Estimates, from a fitted model

ML-estimated fusion temperature [K]
Cd2Yb, 1012
O2Sm (Fm-3m, #225), 2443
Mn3O2Sb2, 1184
Br2I5NbRb2, 734
AlCl4Cr, 623
Br4GdNa, 868
DyNaO12P4, 1205
I2O7 (C2/c, #15), 483
Cl4Mn, 412
GaV, 1574
HIMn, 879
Ru7Si3, 1982
K2.8Cu0.2TbBr6 (Fm-3m, #225), 874
Bi2F9Rb3, 923
Cd3I7Rb, 670
Br7Mn3Se7, 659